{"formula": "Si14H22Cu3O16S2", "sg": "P-1", "xc": "ML-r2SCAN+rVV10 shifted to the HSE06 gap", "long-wavelength refractive index": 1.66}